# Surrogate-model predictions for known or invented materials (not simulated directly)

| Compound | Method | Remark | Static dielectric constant |
|---|---|---|---|
| non-crystalline Hf/Sn-doped ZrO2 (13 cation % Hf and 8 cation % Sn) | ML-DFT (r2SCAN) | a learned potential made the glass | 22.5 |
| non-crystalline Y/Sc-doped La2O3 (9 cation % Y and 6 cation % Sc) | ML-DFT (r2SCAN) | a learned potential made the glass | 25.5 |
| amorphous As69Ga31 oxide | ML-DFT (r2SCAN) | a learned potential made the glass | 8.3 |
| non-crystalline PSe | ML-DFT (r2SCAN) | a learned potential made the glass | 8.5 |
| non-crystalline bismuth tantalum barium oxide (Bi0.46Ta0.45Ba0.09O1.905) | ML-DFT (r2SCAN) | a learned potential made the glass | 23.4 |
| non-crystalline Al-Zr-Zn-Ge-O (cation ratio Al:Zr:Zn:Ge = 83:9:6:2) | ML-DFT (r2SCAN) | a learned potential made the glass | 10.0 |
| non-crystalline AlSiBON (37.6 at.% Al, 4 at.% Si, 3.1 at.% B, 27.6 at.% O and 27.6 at.% N) | ML-DFT (r2SCAN) | a learned potential made the glass | 9.1 |
| non-crystalline ZrAlON (20.5 at.% Zr, 16.1 at.% Al, 60.3 at.% O and 3.2 at.% N) | ML-DFT (r2SCAN) | a learned potential made the glass | 17.6 |
| non-crystalline hafnium titanium zirconium aluminum oxide (Hf0.42Ti0.34Zr0.15Al0.09O1.955) | ML-DFT (r2SCAN) | a learned potential made the glass | 21.6 |
| non-crystalline boron titanium oxide (B0.5Ti0.5O1.75) | ML-DFT (r2SCAN) | a learned potential made the glass | 12.7 |
| non-crystalline phosphorus hafnium aluminum oxide (P0.63Hf0.2Al0.17O2.23) | ML-DFT (r2SCAN) | a learned potential made the glass | 5.94 |
| non-crystalline IGZO (Zn:In:Ga = 60:29:11) | ML-DFT (r2SCAN) | a learned potential made the glass | 13.7 |
| amorphous Pt76Co18Si6 oxide | ML-DFT (r2SCAN) | a learned potential made the glass | 12.7 |
| non-crystalline TiSiON (23.8 at.% Ti, 14.6 at.% Si, 30.8 at.% O and 30.8 at.% N) | ML-DFT (r2SCAN) | a learned potential made the glass | 20.3 |
| amorphous Al31Zr29Te27Ti13 oxide | ML-DFT (r2SCAN) | a learned potential made the glass | 16.5 |
| non-crystalline AlSiON (23.8 at.% Al, 15.2 at.% Si, 50.6 at.% O and 10.4 at.% N) | ML-DFT (r2SCAN) | a learned potential made the glass | 7.39 |